{"compound": "(010)-oriented AcZn2PN4 surface", "space_group": "Pmn21, no. 31", "method": "ML-r2SCAN+rVV10", "ionization potential [eV]": 4.24}
{"compound": "Mg13Ga2GeBi6As6", "space_group": "I-42m, no. 121", "method": "ML-r2SCAN and r2SCAN+rVV10", "high-frequency dielectric constant": 12.2}
{"compound": "Be2Zr2C3", "space_group": "R-3m, no. 166", "method": "ML-r2SCAN", "ρ(300 K) [uOhm cm]": 17.1}
{"compound": "amorphous As90Ti10 oxide", "method": "ML-r2SCAN", "remark": "a learned potential made the glass", "estimated band gap E_g including band-tail states [eV]": 3.16}
{"compound": "NiSi on amorphous ZrO2 with 7 O/nm² between them", "method": "ML-r2SCAN", "remark": "a learned potential made the glass", "unrelaxed work of separation [J m-2]": 3.39}
{"compound": "amorphous Si90Hf10 oxynitride with 38% N", "method": "ML-r2SCAN+rVV10", "remark": "a learned potential made the glass", "tensile modulus [GPa]": 133}
{"compound": "amorphous Hf0.64Zr0.22Si0.08Ta0.06O1.48N0.37", "method": "ML-r2SCAN+rVV10", "remark": "a learned potential made the glass", "formation energy [eV per atom]": -3.19}
{"compound": "C24H28LiN8O4Sm", "space_group": "I-4, no. 82", "method": "ML-r2SCAN+rVV10", "hole effective mass m_h* [m_e]": 12.5}